Approximate values from a learned model for real and hypothetical materials

ML-DFT-r2SCAN predicts that DyPd2As2 in I4/mmm, tetragonal has a Ranganathan–Ostoja-Starzewski anisotropy index of 0.64.
ML-DFT-r2SCAN predicts that La2GaSn in Amm2, orthorhombic has a Ranganathan–Ostoja-Starzewski anisotropy index of 0.51.
ML-DFT-r2SCAN predicts that Sc2WO6 in P42/mnm, tetragonal has a Ranganathan–Ostoja-Starzewski anisotropy index of 1.40.
ML-DFT-r2SCAN predicts that SrCaCu11Ni11Ir2 in P4/mbm has a Ranganathan–Ostoja-Starzewski anisotropy index of 0.47.
ML-DFT-r2SCAN predicts that Y2SiAs in Cmcm, orthorhombic has a Ranganathan–Ostoja-Starzewski anisotropy index of 0.56.
ML-DFT-r2SCAN gives Y17Co3Ag12Pd3 in P4/mmm, tetragonal a Ranganathan–Ostoja-Starzewski anisotropy index of 0.053.
ML-DFT-r2SCAN predicts that BaCu4Si2 in Cmmm, orthorhombic has a Ranganathan–Ostoja-Starzewski anisotropy index of 2.19.
ML-DFT-r2SCAN gives Sc3AsSe2 in P-3m1, trigonal a Ranganathan–Ostoja-Starzewski anisotropy index of 0.83.
ML-DFT-r2SCAN gives Ca2ZnCu3Si3Ge13 in P4, tetragonal a Ranganathan–Ostoja-Starzewski anisotropy index of 0.32.
ML-r²SCAN+rVV10 gives Rb3Hf2AsS11 in Cc, monoclinic a Ranganathan–Ostoja-Starzewski anisotropy index of 0.87.
ML-DFT-r2SCAN predicts that Ca2CrRhO6 in P21/c, monoclinic has a Ranganathan–Ostoja-Starzewski anisotropy index of 0.192.
ML-r²SCAN+rVV10 gives Pt5IrSe12 in C2/m, monoclinic a Ranganathan–Ostoja-Starzewski anisotropy index of 4.1.
ML-DFT-r2SCAN predicts that Ni3Sc2MoO9 in P-3m1, trigonal has a Ranganathan–Ostoja-Starzewski anisotropy index of 0.096.
ML-DFT-r2SCAN predicts that Nb2W4Si5 in Ibam has a Ranganathan–Ostoja-Starzewski anisotropy index of 0.104.
ML-DFT-r2SCAN predicts that CaAg2 in C2/m, monoclinic has a Ranganathan–Ostoja-Starzewski anisotropy index of 1.32.
ML-r²SCAN+rVV10 predicts that HgZn2Te3 in Cmmm, orthorhombic has a Ranganathan–Ostoja-Starzewski anisotropy index of 0.69.
ML-DFT-r2SCAN gives YMnPdSi2 in I4mm, tetragonal a Ranganathan–Ostoja-Starzewski anisotropy index of 0.122.
ML-r²SCAN+rVV10 predicts that La4PtAgSe2 in P2/m, monoclinic has a Ranganathan–Ostoja-Starzewski anisotropy index of 1.11.
ML-DFT-r2SCAN predicts that Ra2LuTaO6 in Fm-3m, cubic has a Ranganathan–Ostoja-Starzewski anisotropy index of 0.084.
ML-r²SCAN+U predicts that Mg2FeSn3F12 in P-1, triclinic has a Ranganathan–Ostoja-Starzewski anisotropy index of 1.05.
ML-DFT-r2SCAN predicts that Ti2Ga5 in I4/mmm has a Ranganathan–Ostoja-Starzewski anisotropy index of 0.200.
ML-r²SCAN+rVV10 gives BaSiSb2 in I4/mcm a Ranganathan–Ostoja-Starzewski anisotropy index of 0.49.
ML-r²SCAN+U gives CaFe2Si4O12 in C2 a Ranganathan–Ostoja-Starzewski anisotropy index of 0.48.
ML-DFT-r2SCAN gives SrY3Si8 in P-4m2 a Ranganathan–Ostoja-Starzewski anisotropy index of 1.03.
ML-DFT-r2SCAN predicts that Ga2Nb3Si4 in Pnma, orthorhombic has a Ranganathan–Ostoja-Starzewski anisotropy index of 0.131.
ML-DFT-r2SCAN predicts that RuPdO4 in Pnna, orthorhombic has a Ranganathan–Ostoja-Starzewski anisotropy index of 1.28.
ML-DFT-r2SCAN predicts that BaRhAl2Si in I4mm, tetragonal has a Ranganathan–Ostoja-Starzewski anisotropy index of 0.32.
ML-DFT-r2SCAN predicts that Al3Mg in C2/m, monoclinic has a Ranganathan–Ostoja-Starzewski anisotropy index of 0.142.
ML-DFT-r2SCAN gives TiV8Mo3 in P3m1 a Ranganathan–Ostoja-Starzewski anisotropy index of 0.092.
ML-DFT-r2SCAN gives Mn3Pb in Cmcm a Ranganathan–Ostoja-Starzewski anisotropy index of 0.55.
ML-r²SCAN+rVV10 predicts that TiSnS3 in Pnma, orthorhombic has a Ranganathan–Ostoja-Starzewski anisotropy index of 1.48.
ML-DFT-r2SCAN gives MgPd2Ag in P4/mmm, tetragonal a Ranganathan–Ostoja-Starzewski anisotropy index of 1.99.